Estimates for ideal, clean interfaces

ML-estimated r2SCAN+rVV10 gives R-3m PtCoO2(01-12) on P63/mmc Ti2GaC(0001) a work of separation per unit area of 4.89 J/m2.